Machine-learning estimates, not calculations

Within ML-r²SCAN+rVV10, Im-3m Li(110) on P63/mcm Zr5Al3C(10-11) is found to have an ideal work of separation of 1.87 J/m^2. ZnTe(110) grown on CaB2O4(001) was studied in ML-r²SCAN+rVV10, where its ideal work of separation equals 0.36 J/m^2. In(001) grown on MoP2(111) was studied in ML-r²SCAN+rVV10, where its ideal work of separation equals 1.58 J/m^2. Be(0001) grown on SrZnO2(100) was studied in ML-r²SCAN+rVV10 (remark: this method failed a lab check: work of separation), where its ideal work of separation equals 1.8 J/m^2. Within ML-r²SCAN+rVV10, NbIr3(111) grown on Mg(10-10) is found to have an ideal work of separation of 3.09 J/m^2. Ta5B6(010) grown on BaAg5(11-21) was studied in ML-r²SCAN+rVV10, where its ideal work of separation equals 2.93 J/m^2. Mg(0001) grown on UO2F2(0001) was studied in ML-r²SCAN+rVV10 (remark: this method failed a lab check: work of separation), where its ideal work of separation equals 1.14 J/m^2. Within ML-r²SCAN+rVV10, Pt(111) grown on Cu(110) is found to have an ideal work of separation of 4.04 J/m^2. ZnAl2S4(111) grown on HgF2(111) was studied in ML-r²SCAN+rVV10, where its ideal work of separation equals 1.47 J/m^2. Au(111) grown on VTc(100) was studied in ML-r²SCAN+rVV10, where its ideal work of separation equals 3.82 J/m^2. Within ML-r²SCAN+rVV10, Fd-3m LaRh2(100) on Cmcm ZrSi2(001) is found to have an ideal work of separation of 3.48 J/m^2. Cu(001) on a rhombohedral trifluoride-type AlF3(11−20) substrate was studied in ML-r²SCAN+rVV10 (remark: this method failed a lab check: a work of adhesion's change between two substrates), where its ideal work of separation equals 0.31 J/m^2. LiAlSi(110) grown on Cu2ZnSiTe4(110) was studied in ML-r²SCAN+rVV10, where its ideal work of separation equals 0.87 J/m^2. LaMg(100) grown on Cs(100) was studied in ML-r²SCAN+rVV10, where its ideal work of separation equals 0.39 J/m^2. Within ML-r²SCAN+rVV10, YSe(100) grown on NaCl(100) (remark: this method failed a lab check: work of separation) is found to have an ideal work of separation of 0.61 J/m^2. Fm-3m LaSe(100) on Cmcm NiB(010) was studied in ML-r²SCAN+rVV10, where its ideal work of separation equals 2.02 J/m^2. Cu3Al(001) grown on CdBr2(0001) [4H polytype] was studied in ML-r²SCAN+rVV10 (remark: this method failed a lab check: work of separation), where its ideal work of separation equals 0.3 J/m^2. Within ML-r²SCAN+rVV10, LaZn5(10-10) grown on MnPd(110) is found to have an ideal work of separation of 2.91 J/m^2. P63/mmc Sm(0001) on P4/mmm NbIr(101) was studied in ML-r²SCAN+rVV10, where its ideal work of separation equals 3.49 J/m^2. Within ML-r²SCAN+rVV10, NdMg2(111) grown on SmSI(0001) (remark: this method failed a lab check: work of separation) is found to have an ideal work of separation of 0.74 J/m^2. Within ML-r²SCAN+rVV10, TiIr3(100) grown on Dy(10-10) is found to have an ideal work of separation of 4.57 J/m^2. Within ML-r²SCAN+rVV10, Ti(0001) on a ZrO2(110) (polar orthorhombic hafnia type) substrate (remark: this method failed a lab check: a work of adhesion's change between two substrates) is found to have an ideal work of separation of 2.65 J/m^2. Within ML-r²SCAN+rVV10, I4/m Hf5Te4(100) on Pm-3n Nb3Sn(110) is found to have an ideal work of separation of 2.76 J/m^2. Within ML-r²SCAN+rVV10, CaCN2(01-12) grown on SrBi2O4(100) is found to have an ideal work of separation of 0.37 J/m^2. Within ML-r²SCAN+rVV10, Pm-3m HoTl(100) on C2/m Ga2O3(100) (remark: this method failed a lab check: work of separation) is found to have an ideal work of separation of 2.12 J/m^2. Within ML-r²SCAN+rVV10, RuAl(100) grown on Ca(100) is found to have an ideal work of separation of 2.86 J/m^2. Within ML-r²SCAN+rVV10, Pt2Ge3(100) grown on YSF(0001) (remark: this method failed a lab check: work of separation) is found to have an ideal work of separation of 0.6 J/m^2. cubic TaN(100) grown on NaI(110) was studied in ML-r²SCAN+rVV10 (remark: this method failed a lab check: work of separation), where its ideal work of separation equals 0.44 J/m^2. BaO2(001) grown on ZnO(11-20) was studied in ML-r²SCAN+rVV10, where its ideal work of separation equals 1.38 J/m^2. Within ML-r²SCAN+rVV10, Fe2B(101) grown on cubic C(111) (remark: this method failed a lab check: work of separation) is found to have an ideal work of separation of 4.08 J/m^2. Within ML-r²SCAN+rVV10, IrO2(100) grown on BaMoO4(112) (remark: this method failed a lab check: work of separation) is found to have an ideal work of separation of 1.14 J/m^2. Within ML-r²SCAN+rVV10, CaO(100) grown on CsPbCl3(110) is found to have an ideal work of separation of 0.26 J/m^2.